Estimates, from a fitted model

Columns: ML-estimated elastic constant C13 [GPa]; ML-estimated thermal conductivity λ [W/(m K)]; ML-estimated Debye temperature θ_D [K]; ML-estimated modulus of rigidity [GPa]
Ho0.25Dy0.75 is 24.1 8.7 180 24.5